## Rh5CoTi6 (Cmmm, #65)
ML-DFT (r2SCAN) results
interband ε2 (5 eV): 12

## ScSn4Zn3 (P4/mmm)
ML-DFT (r2SCAN) results
interband ε2 (5 eV): 4.4